Ac2S3 [Pnma, #62] was studied in ML-r2SCAN meta-GGA, where its ε_elec from r2SCAN equals 6.09. AgBa2O6Ta [Fm-3m, #225] was studied in ML-HSE06 hybrid DFT, where its ε_∞ equals 7.77. BiMnO5W [C2/c, #15] was studied in ML-HSE06 hybrid DFT, where its ε_∞ equals 6.09. Within ML-HSE06 hybrid DFT, CrNb3O24V6 [R3, #146] is found to have an ε_∞ of 4.13. Within ML-HSE06 hybrid DFT, O4PZn [P2/c, #13] is found to have an ε_∞ of 2.80. Within ML-r2SCAN meta-GGA, Cu2GeTe4Tl2 [Fmm2, #42] is found to have an ε_elec from r2SCAN of 16.1. Within ML-r2SCAN meta-GGA, LaNbO4 [P21/c, #14] is found to have an ε_elec from r2SCAN of 4.84. Within ML-r²SCANh, Ca3O6W [Cc, #9] is found to have an ε_∞ of 3.74. Within ML-r2SCAN meta-GGA, Bi2Mo2O9 [Pbcn, #60] is found to have an ε_∞ of 5.58. Within ML-HSE06 hybrid DFT, Ba2In2NdO8Sm [C2/c, #15] is found to have an ε_∞ of 3.86. Within ML-HSE06 hybrid DFT, Bi14CrO28SSr [P1, #1] is found to have an ε_∞ of 4.87. Within ML-PBE0, BaGaO6SrTa [F-43m, #216] is found to have an ε_∞ of 4.08. Within ML-r2SCAN meta-GGA, Ca3LaN3 [Cmcm] is found to have an ε_elec from r2SCAN of 7.21. Within ML-HSE06 hybrid DFT, Ag2GeS4Sr [P3221, #154] is found to have an ε_∞ of 5.58. Ba10H3N5F2 [P-1] was studied in ML-HSE06 hybrid DFT, where its ε_∞ equals 5.01. ClF4ScSn [Cc, #9] was studied in ML-r2SCAN meta-GGA, where its ε_elec from r2SCAN equals 3.11. Within ML-HSE06 hybrid DFT, RbNb3O8 [P21/m] is found to have an ε_∞ of 3.64. Within ML-r2SCAN meta-GGA, NiPSm [F-43m, #216] is found to have an ε_∞ of 17.0. Within ML-r2SCAN meta-GGA, Ba2F2Na2SeTe [P4mm, #99] is found to have an ε_∞ of 3.94. Within ML-HSE06, on the structure from r²SCAN+rVV10, BRuSe3 [C2/m, #12] is found to have a high-frequency dielectric constant (HSE06) of 12.0. Zr2WO6 [P42/nmc] was studied in ML-r²SCAN+U and HSE06, where its ε_∞ equals 5.46. BiS4Sc2 [P4/nnc, #126] was studied in ML-r2SCAN meta-GGA, where its ε_∞ equals 8.2. Within ML-r2SCAN meta-GGA, SrLa3SbSe4 [Cm] is found to have an ε_elec from r2SCAN of 8.4. TiO(SeO3) [C2/m] was studied in ML-r2SCAN meta-GGA, where its ε_∞ equals 4.81.